About these data: all values are estimated by a machine-learned model of the named method and are neither calculated nor measured. Some random noise has been added.

As for the complex formed by antimony replacing oxygen and antimony replacing oxygen (Sb_O–Sb_O) in rutile SnO2 (P4_2/mnm), the E_b for neutral defects (energy cost of separating the pair) with ML-predicted hybrid DFT (HSE06) comes out at about -0.7 eV.
System: the In(101)/baddeleyite-structured ZrO2(111) boundary decorated with 6.1 fluorine atoms per square nanometre (remark: this method failed a lab check: a work of adhesion's change between two substrates); functional: ML-predicted r²SCAN+rVV10; relaxed separation work: about 1.5 J/m2.
For the Tl(0001)/MoSi2(001) boundary decorated with a sheet density of 8.8e14 oxygen atoms per cm² (remark: this method has passed no lab check, and failed one on pairs that react), the relaxed film-substrate work of separation at the ML-predicted r²SCAN+rVV10 level of theory is 1.5 J/m2.
Entry for a Pd–Zn defect pair (Pdᵢ–Znᵢ) in zinc-blende SiGe (ordered mixed crystal): ML-predicted hybrid DFT (HSE06) binding energy E_b for neutral pair from neutral constituents (positive means attraction) = 1.0 eV.
For Ag(001) in contact with IrO2(101) across an interface containing 13.3 atoms of chromium per square nanometre (remark: this method has passed no lab check, and failed one on pairs that react), the ML-predicted r²SCAN+rVV10 interfacial work of separation is 2.6 J/m2.
System: a monovacancy with two Ge substituted in its first shell in silicon-I after capturing a single aluminum interstitial; functional: ML-predicted hybrid DFT (HSE06); interstitial binding energy (relative to the existing neutral cluster and a distant neutral interstitial, positive if bound): about 6.0 eV.
We consider substitutional magnesium on the Ge site sitting between the NiSi film and the Ge(001) surface (remark: an idealized interface), for which the ML-predicted DFT (r2SCAN) dopant segregation energy (positive if the dopant prefers the semiconductor interior to every interface site) is -2.1 eV.
Turning to interstitial vanadium at the Si(111) face beneath a layer of NiGe (remark: an idealized interface), the ML-predicted DFT (r2SCAN) bulk-to-interface transfer energy (dopant energy at the best interface site minus that in the semiconductor) amounts to about -1.91 eV.
Applied to the Ba_Si–Mo_Si complex in Si-I, ML-predicted hybrid DFT (HSE06) gives the pair binding energy (positive means attraction) for neutral defects as about 2.4 eV.
